Y2Au2GaP in R3m
functional: ML-r2SCAN meta-GGA
lowest volume plasmon energy Ep: 13.6 eV

cubic YGa4Si4Ag4 in Pm-3n, #223
functional: ML-r2SCAN meta-GGA
lowest volume plasmon energy Ep: 13.9 eV